Within ML-r2SCAN+rVV10, In4SnTe4 (C2/m) is found to have a ⟨ε2^inter⟩ (800–2500 nm) of 23.2.

cubic Zr₃Pt (Pm3̄n, #223) was studied in ML-r2SCAN, where its ⟨ε2^inter⟩ (800–2500 nm) equals 49.3.